Estimates for ideal, clean interfaces

{"formula": "orthorhombic NbB (010)/antiperovskite Ti3InN (100) stack", "xc": "ML-predicted r2SCAN+rVV10", "W_sep [J/m2]": 4}
{"formula": "P63/mmc CuScO2(10-10) on Pm-3m CsCl(110)", "xc": "ML-predicted r2SCAN+rVV10", "W_sep [J/m2]": 0.4}
{"formula": "hexagonal Pd2Si (10-10)/cubic Rb2PbCl6 (111) stack", "xc": "ML-predicted r2SCAN+rVV10", "remark": "this method failed a lab check: work of separation", "W_sep [J/m2]": 1.4}
{"formula": "P63/mmc Er(10-10) on P63mc MoN(10-10)", "xc": "ML-predicted r2SCAN+rVV10", "W_sep [J/m2]": 3.9}
{"formula": "hexagonal Ru (0001)/hexagonal ZnO (10-10) stack", "xc": "ML-predicted r2SCAN+rVV10", "remark": "this method failed a lab check: work of separation", "W_sep [J/m2]": 1.9}
{"formula": "fcc Au (110)/monoclinic Nb6C5 (021) stack", "xc": "ML-predicted r2SCAN+rVV10", "W_sep [J/m2]": 2.7}
{"formula": "hexagonal Nb2GaC (0001)/cubic LaSn3 (111) stack", "xc": "ML-predicted r2SCAN+rVV10", "W_sep [J/m2]": 3.1}
{"formula": "TaN (11-20) [P-62m]/orthorhombic BaGeO3 (001) stack", "xc": "ML-predicted r2SCAN+rVV10", "remark": "this method failed a lab check: work of separation", "W_sep [J/m2]": 0.9}
{"formula": "I-42m Cu2CdSnTe4(103) on P-3m1 ZrS2(0001)", "xc": "ML-predicted r2SCAN+rVV10", "W_sep [J/m2]": 0.2}
{"formula": "tetragonal TiAl (101)/fcc Al (100) stack", "xc": "ML-predicted r2SCAN+rVV10", "W_sep [J/m2]": 3}
{"formula": "Fm-3m NiSi2(111) on P-3m1 La2O3(0001)", "xc": "ML-predicted r2SCAN+rVV10", "remark": "this method failed a lab check: work of separation", "W_sep [J/m2]": 1.7}
{"formula": "L21 Co2FeAl (110)/rock-salt LaBi (100) stack", "xc": "ML-predicted r2SCAN+rVV10", "W_sep [J/m2]": 1.8}